Learned estimates of DFT results for materials that may not exist.

the interface of MgS0.5Se0.4375Te0.0625 with In0.5625Al0.0625Ga0.375As0.5Sb0.5, (001) orientation, at the in-plane lattice constant of InP was studied in ML-HSE06 with spin–orbit coupling (remark: this method failed a lab check), where its barrier height for holes going from MgS0.5Se0.4375Te0.0625 to In0.5625Al0.0625Ga0.375As0.5Sb0.5 equals -2.13 eV.
Within ML-HSE06 with spin–orbit coupling, the interface of In0.25Ga0.75As0.3125Sb0.6875 with AlSb, (110) orientation, at the in-plane lattice constant of GaSb (remark: this method failed a lab check) is found to have a barrier height for holes going from In0.25Ga0.75As0.3125Sb0.6875 to AlSb of 0.29 eV.